## β-Al$_{0.25}$In$_{0.25}$Ga$_{1.5}$O$_{3}$/β-AlIn$_{0.25}$Ga$_{0.75}$O$_{3}$ heterojunction, (010) orientation, at the in-plane lattice constant of β-Al$_{0.25}$Ga$_{1.75}$O$_{3}$
an ML model of a dielectric-dependent hybrid + SOC results
remark: this method failed a lab check
VBO (β-Al$_{0.25}$In$_{0.25}$Ga$_{1.5}$O$_{3}$ relative to β-AlIn$_{0.25}$Ga$_{0.75}$O$_{3}$): 0.10 eV

## CdCrTiH$_{6}$ in Pmmm
ML-r²SCAN results
incompressibility: 93 GPa